Estimated by a model fitted to DFT

Q: What does ML-r2SCAN+rVV10 give for Pm-3m BaNbO3(100) on Pbam PbZrO3(100) (remark: this method failed a lab check: work of separation)?
A: The work of separation is 1.32 J/m².

Task: estimate the ML-r2SCAN+rVV10 result for a GdAlO$_{3}$ (110)/rhombohedral LaAlO$_{3}$ (10$\bar{1}$1) junction.
Answer: work of separation 4.01 J/m²

Task: estimate the ML-r2SCAN+rVV10 result for Fm-3m Au(111) on Pm-3m YbPd(111).
Answer: work of separation 2.68 J/m²

Q: What does ML-r2SCAN+rVV10 give for a W$_{2}$C (101)/TiN (100) junction?
A: The work of separation is 3.28 J/m².

Task: estimate the ML-r2SCAN+rVV10 result for Im-3m Li(100) on Pm-3m TaIr3(100).
Answer: work of separation 3.3 J/m²

Task: estimate the ML-r2SCAN+rVV10 result for Ni(111) on NbB(010) (CrB structure) (remark: this method has passed no lab check, and failed one on pairs that react).
Answer: work of separation 4.66 J/m²

Q: What does ML-r2SCAN+rVV10 give for a tetragonal YSi$_{2}$ (001)/Tc (0001) junction?
A: The work of separation is 3.97 J/m².

Task: estimate the ML-r2SCAN+rVV10 result for Fm-3m SnF3(100) on F-43m TiPtGe(100).
Answer: work of separation 1.13 J/m²

Task: estimate the ML-r2SCAN+rVV10 result for a LaSn$_{3}$ (111)/BaTe (100) junction (remark: this method failed a lab check: work of separation).
Answer: work of separation 0.54 J/m²

Q: What does ML-r2SCAN+rVV10 give for a Nb (110)/Ti$_{3}$SiC$_{2}$ (0001) junction?
A: The work of separation is 4.8 J/m².

Q: What does ML-r2SCAN+rVV10 give for a CuAu (101)/trigonal SiO$_{2}$ (10$\bar{1}$1) junction (remark: this method failed a lab check: work of separation)?
A: The work of separation is 1.71 J/m².

Q: What does ML-r2SCAN+rVV10 give for P-43m Cu3VS4(100) on Pa-3 FeS2(100)?
A: The work of separation is 1.03 J/m².

Task: estimate the ML-r2SCAN+rVV10 result for Ti(0001) on LiTaO3(10−10) (lithium niobate structure) (remark: this method failed a lab check: a work of adhesion's change between two substrates).
Answer: work of separation 2.76 J/m²

Task: estimate the ML-r2SCAN+rVV10 result for an InS (101)/MgGeP$_{2}$ (100) junction.
Answer: work of separation 0.92 J/m²

Q: What does ML-r2SCAN+rVV10 give for an Ar (111)/Cs$_{2}$PbCl$_{6}$ (111) junction?
A: The work of separation is 0.09 J/m².

Task: estimate the ML-r2SCAN+rVV10 result for a Ru (10$\bar{1}$1)/IrSi (101) junction.
Answer: work of separation 4.85 J/m²

Q: What does ML-r2SCAN+rVV10 give for a Nb$_{4}$AlC$_{3}$ (0001)/ZrTe$_{5}$ (010) junction?
A: The work of separation is 2.08 J/m².

Task: estimate the ML-r2SCAN+rVV10 result for P-3m1 HfTe2(0001) on I4/mcm Ta2Ni(211).
Answer: work of separation 1.58 J/m²

Task: estimate the ML-r2SCAN+rVV10 result for a Ge (110)/BaB$_{2}$Se$_{6}$ (001) junction.
Answer: work of separation 0.59 J/m²

Task: estimate the ML-r2SCAN+rVV10 result for a Pt$_{2}$Si (112)/AlTi$_{4}$N$_{3}$ (0001) junction.
Answer: work of separation 4.75 J/m²

Q: What does ML-r2SCAN+rVV10 give for a Bi$_{2}$MgO$_{6}$ (100)/Sb$_{2}$TeSe$_{2}$ (0001) junction?
A: The work of separation is 0.83 J/m².

Task: estimate the ML-r2SCAN+rVV10 result for a Ta (110)/CsAu (110) junction (remark: this method failed a lab check: work of separation).
Answer: work of separation 1.62 J/m²

Q: What does ML-r2SCAN+rVV10 give for a Ta (100)/MgSb$_{2}$O$_{6}$ (100) junction (remark: this method failed a lab check: work of separation)?
A: The work of separation is 4.24 J/m².

Task: estimate the ML-r2SCAN+rVV10 result for a Ti$_{3}$AlC$_{2}$ (0001)/InSe (0001) [P6$_{3}$/mmc] junction (remark: this method failed a lab check: work of separation).
Answer: work of separation 2.38 J/m²